{"formula": "Sn(100) on a fluorite-structured PbF2(111) substrate", "xc": "ML-r2SCAN+rVV10", "remark": "this method failed a lab check", "interface separation energy [J m⁻²]": 0.38}
{"formula": "Mo(110) on La2SiO5(−101) (X1 oxyorthosilicate structure)", "xc": "ML-r2SCAN+rVV10", "remark": "this method failed a lab check", "interface separation energy [J m⁻²]": 1.38}
{"formula": "Mo(110) on a TiO2-terminated cubic perovskite-structured SrTiO3(001) substrate", "xc": "ML-r2SCAN+rVV10", "remark": "this method failed a lab check", "interface separation energy [J m⁻²]": 2.22}
{"formula": "Fe(110) on a Sn-terminated orthorhombic perovskite-structured CaSnO3(010) substrate", "xc": "ML-r2SCAN+rVV10", "remark": "this method failed a lab check", "interface separation energy [J m⁻²]": 2.58}
{"formula": "Pb(111) on an orthorhombic perovskite-structured CaZrO3(001) substrate", "xc": "ML-r2SCAN+rVV10", "remark": "this method failed a lab check", "interface separation energy [J m⁻²]": 0.54}
{"formula": "Ca(111) on a Co2Si-structured Ni2Si(210) substrate", "xc": "ML-r2SCAN+rVV10", "remark": "this method failed a lab check", "interface separation energy [J m⁻²]": 2.50}
{"formula": "Co(0001) on a FeSi-structured CoSi(110) substrate", "xc": "ML-r2SCAN+rVV10", "remark": "this method failed a lab check", "interface separation energy [J m⁻²]": 3.74}
{"formula": "Cu(001) on an α-MoB-structured WB(110) substrate", "xc": "ML-r2SCAN+rVV10", "remark": "this method failed a lab check", "interface separation energy [J m⁻²]": 3.39}
{"formula": "TiN(001) on a HfO2(001) (tetragonal zirconia type) substrate", "xc": "ML-r2SCAN+rVV10", "remark": "this method failed a lab check", "interface separation energy [J m⁻²]": 1.13}
{"formula": "Ir(001) on a rock salt-structured KCl(001) substrate", "xc": "ML-r2SCAN+rVV10", "remark": "this method failed a lab check", "interface separation energy [J m⁻²]": 0.54}
{"formula": "Mo(110) on Al-ended LiAlO2(101) (γ-LiAlO2 structure)", "xc": "ML-r2SCAN+rVV10", "remark": "this method failed a lab check", "interface separation energy [J m⁻²]": 2.06}
{"formula": "Pb(111) on a rock salt-structured NaF(001) substrate", "xc": "ML-r2SCAN+rVV10", "remark": "this method failed a lab check", "interface separation energy [J m⁻²]": 0.25}
{"formula": "Re(0001) on a CuAl2-structured Ta2Si(101) substrate", "xc": "ML-r2SCAN+rVV10", "remark": "this method failed a lab check", "interface separation energy [J m⁻²]": 5.00}
{"formula": "Ru(0001) on a rhombohedral MoB2-structured MoB2(10−14) substrate", "xc": "ML-r2SCAN+rVV10", "remark": "this method failed a lab check", "interface separation energy [J m⁻²]": 4.40}
{"formula": "Ir(111) on LiTaO3(10−10) (lithium niobate structure)", "xc": "ML-r2SCAN+rVV10", "remark": "this method failed a lab check", "interface separation energy [J m⁻²]": 1.28}
{"formula": "Al(001) on an orthorhombic perovskite-structured SrHfO3(001) substrate", "xc": "ML-r2SCAN+rVV10", "remark": "this method failed a lab check", "interface separation energy [J m⁻²]": 1.39}